Output of a DFT surrogate for real and hypothetical materials (not first-principles results):

Task: estimate the ML-DFT-r2SCAN result for monoclinic La₅Al₉ (Cm).
Answer: vibrational free energy (100 K) 27.9 meV/atom

Task: estimate the ML-r²SCAN+rVV10 result for tetragonal Y₉Mn₃Te₆Ru₄S₂ (I4/mmm).
Answer: Young's modulus 108 GPa